Rough figures, taken from calculations and perturbed at random

## HfO2 (Pca21), Mg_Hf-V_O complex
approximate HSE06 results
binding energy when E_F lies at the conduction band's bottom: -0.74 eV

## rutile TiO2 (P42/mnm), nearest-neighbor pair of the O vacancy and a Ga_Ti substitution
approximate HSE06 results
remark: sensitive to the host's soft mode
complex binding energy with E_F at mid-gap: 0.28 eV

## quartz (SiO2) (P3221), Al_Si-N_O pair
approximate HSE06 results
binding energy of the complex formed via Al_Si(-1) + N_O(-1) → Al_Si–N_O(-2): -1.77 eV

## wurtzite AlN, Li_Al-Sc_Al complex
approximate HSE06 results
binding energy for all-neutral constituents: 0.35 eV

## monoclinic ZrO2, Sr_Zr-Y_Zr complex
approximate HSE06 results
remark: the host may rearrange around Sr_Zr–Y_Zr(-1); the host may rearrange around Sr_Zr(0)
binding energy of the pair in charge state -1: 0.71 eV

## silicon, Pt on Si's site next to a vacancy of Si
approximate HSE06 results
neutral binding energy: 3.08 eV

## HfZrO4 (Pc), Mg on Hf's site next to N on O's site, an ordered alloy
approximate HSE06 results
remark: the host may rearrange around Mg_Hf–N_O(0)
association energy for Mg_Hf(-2) + N_O(+2) → Mg_Hf–N_O(0): 1.33 eV

## 4H-SiC, single Be atom replacing Si and the Be-on-Si substitution side by side
approximate HSE06 results
remark: Be_Si–Be_Si can rearrange into a lower defect
fixed-charge binding energy for Be_Si(-1) + Be_Si(-1) → Be_Si–Be_Si(-2): -0.03 eV